ML estimates for possibly hypothetical materials (not calculations):

BaFe2B2Mo3O12 [P-1] by ML-r2SCAN and HSE06 -> static εr 15